Rough figures, taken from calculations and perturbed at random

Formula & System & Theory & (+/0) donor level above the valence band [eV] \\
\hline
bixbyite Sc2O3 & O vacancy defect paired with substitutional F on the O site & approximate HSE06 & 4.91 \\